Estimates for ideal, clean interfaces

iridium(111)/Ta-terminated tungsten carbide-type tantalum nitride (0001) stack
functional: ML-r²SCAN+rVV10
remark: this method has passed no lab check, and failed one on pairs that react
work of separation W_sep: 6.52 J/m2

I41md NbAs(103) on P63/mmc Zr2InN(10-10)
functional: ML-r²SCAN+rVV10
work of separation W_sep: 1.8 J/m2

ZrW₂(110)/TiGa₃(001) interface
functional: ML-r²SCAN+rVV10
work of separation W_sep: 4.02 J/m2

Y₄C₅(100)/manganese phosphorus trisulfide (001) interface
functional: ML-r²SCAN+rVV10
remark: this method failed a lab check: work of separation
work of separation W_sep: 1.19 J/m2

PrHg(110)/iron diarsenide (010) interface
functional: ML-r²SCAN+rVV10
remark: this method failed a lab check: work of separation
work of separation W_sep: 2 J/m2

chromia(101̄1)/terbium nitride (100) interface
functional: ML-r²SCAN+rVV10
work of separation W_sep: 2.06 J/m2

Pbam Ru5Si3(010) on P41212 MgAs4(101)
functional: ML-r²SCAN+rVV10
remark: this method failed a lab check: work of separation
work of separation W_sep: 1.79 J/m2

molybdenum phosphide (101̄0)/SrMg₂N₂(0001) interface
functional: ML-r²SCAN+rVV10
remark: this method failed a lab check: work of separation
work of separation W_sep: 1.69 J/m2

Cmcm TaB(111) on I4/mmm WSi2(101)
functional: ML-r²SCAN+rVV10
work of separation W_sep: 3.78 J/m2

silver(111)/yttrium monosilicide (111) stack
functional: ML-r²SCAN+rVV10
remark: this method has passed no lab check, and failed one on pairs that react
work of separation W_sep: 1.73 J/m2

TbHg(111)/scandium monoselenide (100) interface
functional: ML-r²SCAN+rVV10
work of separation W_sep: 1.31 J/m2

thulium(0001)/Ni₃Ge(111) interface
functional: ML-r²SCAN+rVV10
work of separation W_sep: 3.76 J/m2

R-3c LaCuO3(10-14) on Pm-3m SrTl(110)
functional: ML-r²SCAN+rVV10
work of separation W_sep: 3.18 J/m2

CuAu(001)/potassium tantalate (110) interface
functional: ML-r²SCAN+rVV10
remark: this method failed a lab check: work of separation
work of separation W_sep: 1.19 J/m2

R-3m Ca2Pt3O8(0001) on P63/mmc InSe(0001)
functional: ML-r²SCAN+rVV10
work of separation W_sep: 0.44 J/m2

trinickel silicide (100)/zirconium trialuminide (001) interface
functional: ML-r²SCAN+rVV10
work of separation W_sep: 5.05 J/m2